compound	space group	method	result
BeGaSiP3	C2	ML-r2SCAN+rVV10	effective mass of holes 0.4 m_0
CsTlZnB2O5	P21/c	ML-r²SCAN	effective mass of holes 6 m_0
NaTl2F7	Cmmm	ML-r²SCAN	effective mass of holes 5 m_0
SrVZr2O7	Pmn21	ML-r2SCAN+U	effective mass of holes 13 m_0
Li6Y7ScAg2Se16	F222	ML-HSE06 with spin-orbit coupling where it matters, averaged at 300 K, over all directions	HSE06 mean hole effective mass m_h* 0.7 m_0
ordered ZnSe0.2S0.8	I-4m2	an ML model of a calculation of effective masses (r2SCAN on HSE06's structure, without spin-orbit coupling)	⟨m_h*⟩ 0.8 m_0
Mg2MnSc2S6	C2/m	ML-r2SCAN+rVV10	effective mass of holes 4 m_0
Ra2(NO3)(OH)3	P-62m	ML-r²SCAN	effective mass of holes 4 m_0
C22H28Br2Rh4O2PdS2	P-1	ML-r2SCAN+rVV10	effective mass of holes 13 m_0
Li4Nb3V3Sb2O16	Cm	ML-r2SCAN+U	effective mass of holes 11 m_0
C8H12MnN10O2	Cc	ML-r2SCAN+rVV10	effective mass of holes 23 m_0
C4H7ONICl	P-1	ML-r2SCAN+rVV10	effective mass of holes 4 m_0
ordered Cs2.5Na0.5Sn2Sb0.5P2.5	P-1	ML-r2SCAN+rVV10	effective mass of holes 2.6 m_0
Ca3BiSb	Pmmn	ML-r2SCAN+rVV10	effective mass of holes 0.4 m_0
Tb3NTe3	P21/c	ML-r2SCAN+rVV10	effective mass of holes 0.4 m_0
CoMn3TiO8	Cm	ML-r2SCAN+U	effective mass of holes 2.6 m_0
GaSbF6	C2/m	ML-r²SCAN	effective mass of holes 1.6 m_0
PHSeF2	P21/c	ML-r2SCAN+rVV10	effective mass of holes 2.6 m_0
RbSbF4	Ama2	ML-r²SCAN	effective mass of holes 6 m_0
CsCdBr2F	P21/m	ML-r2SCAN+rVV10	effective mass of holes 2.9 m_0
YInP6S7O8	P222	ML-r2SCAN+rVV10	effective mass of holes 4 m_0
Mg2MnSbO6	P21/m	ML-r2SCAN+U	effective mass of holes 5 m_0
FeAsO4·H2O	C2/c	ML-r2SCAN+U	effective mass of holes 4 m_0
Rb2ZnSn	Cmcm	ML-r²SCAN	effective mass of holes 1.3 m_0